Estimates from a network trained on simulations for materials that may not exist

Within ML-r2SCAN+rVV10, monoclinic RbNa2TlI6Br6 in #14 is found to have a mh* of 2.67 mₑ. Within ML-r²SCAN, La3Mg2NO5 in C2/c is found to have a mh* of 1.76 mₑ. monoclinic CaH36C27SN4O9 in #14 was studied in ML-r2SCAN+rVV10, where its mh* equals 11.8 mₑ. Within ML-r2SCAN+rVV10, triclinic C4H12AuSb in #2 is found to have a mh* of 1.70 mₑ. monoclinic Sr(BF4)2 (strontium tetrafluoroborate) in #12 was studied in ML-r²SCAN, where its mh* equals 11.0 mₑ. SrSO3 in P2/m was studied in ML-r²SCAN, where its mh* equals 3.3 mₑ. monoclinic Li4MnPtO6 in #5 was studied in ML-r2SCAN+U, where its mh* equals 3.9 mₑ. Within ML-r2SCAN+rVV10, Ba2Na4Sr4Li2As3P3 in Ibca is found to have a mh* of 0.67 mₑ.